Estimates, from a fitted model

# ML-estimated Debye temperature [K]; ML-estimated enthalpy of formation [eV/atom]; ML-estimated volume per atom [Å³ per atom]; ML-estimated hardness H [GPa]; ML-estimated CTE [ppm/K]
Li2Mn3B 428 -0.15 12.87 4.78 19
Ce4Tl9Ni4Sn 181 -0.39 22.9 2.40 18
Be2CO4 731 -2.44 9.42 8.2 11
CoAuGa3 (I4mm, no. 107) 269 -0.25 15.50 4.64 15
TmMg8Cu4 346 -0.14 18.95 4.30 20
DyGaIr2 252 -0.73 17.07 7.0 9
La2PrGa2 202 -0.57 28.8 2.41 12
V4Co2O 439 -0.73 11.62 8.4 10
NaPdF3 307 -2.13 13.32 2.04 21
LuMg2Ge2 (I4/mmm, no. 139) 310 -0.53 20.7 4.01 15
Ca0.39Tb0.61MnO3.036 (Pnma, no. 62) 528 -2.86 11.03 12.0 10
La3Dy4P4 (Immm) 259 -1.33 26.0 3.86 11
Na2MnCl6 200 -1.51 23.8 0.92 35
EuPSe2 205 -1.27 25.8 2.26 15
Au0.39Pd0.61Te2 187 -0.21 25.3 1.58 13
Bi2Eu 140 -0.75 31.8 1.22 18
TlTe2Os2 153 -0.03 23.2 2.57 13
Yb6Ga4.3Al38.7W4 389 -0.28 17.49 4.67 14
Li2ZnSiSb2 277 -0.33 20.9 3.34 18
V2Ge0.4N0.6C 634 -0.71 10.25 7.1 9
Au2Li 181 -0.37 17.05 2.21 18
Se2TlPb 137 -0.39 28.7 0.69 15
SnPTe3 150 -0.12 30.9 0.99 16
BaCrFeP2 355 -0.81 19.30 5.2 13